Estimates from a network trained on simulations:

1. amorphous P47Hf42W11 oxide: ML-r2SCAN meta-GGA (remark: a learned potential made the glass) static dielectric constant 8.6
2. amorphous Si73B14Zr13 oxynitride with 85% N: ML-r2SCAN meta-GGA (remark: a learned potential made the glass) static dielectric constant 9.8
3. amorphous Hf69Te23Bi4Si4 oxynitride with 14% N: ML-r2SCAN meta-GGA (remark: a learned potential made the glass) static dielectric constant 19.4
4. amorphous Ga0.28Zr0.27Ge0.26Sn0.19O1.86: ML-r2SCAN meta-GGA (remark: a learned potential made the glass) static dielectric constant 13.5
5. amorphous Al0.43La0.41Ga0.16: ML-r2SCAN meta-GGA (remark: a learned potential made the glass) static dielectric constant 19.1
6. amorphous zirconium boron aluminum oxynitride (B/(Zr+B+Al) = 0.06, Al/(Zr+B+Al) = 0.03, N/(N+O) = 0.18): ML-r2SCAN meta-GGA (remark: a learned potential made the glass) static dielectric constant 24.9
7. amorphous Ti53Ga28Al19 oxide: ML-r2SCAN meta-GGA (remark: a learned potential made the glass) static dielectric constant 18.6
8. amorphous Ge0.29Sb0.22Se0.49: ML-r2SCAN meta-GGA (remark: a learned potential made the glass) static dielectric constant 22.4
9. amorphous Si0.55Zr0.45O2: ML-r2SCAN meta-GGA (remark: a learned potential made the glass) static dielectric constant 9.5
10. amorphous Te0.4La0.32Y0.28O1.7: ML-r2SCAN meta-GGA (remark: a learned potential made the glass) static dielectric constant 18.0
11. amorphous Ta73Bi27 oxide: ML-r2SCAN meta-GGA (remark: a learned potential made the glass) static dielectric constant 22.5
12. amorphous Cu72Ti28 oxide: ML-r2SCAN meta-GGA (remark: a learned potential made the glass) static dielectric constant 19.0